Within ML-r²SCAN, a (010) slab of monoclinic Gd3RuO6 (No. 14) (from the bulk band edges) is found to have an ionization potential (IP) of 4.13 eV. Within ML-HSE, a (010) slab of monoclinic P3H27C27N8O14 (No. 15) (from the bulk band edges) is found to have an ionization potential (IP) of 6.58 eV.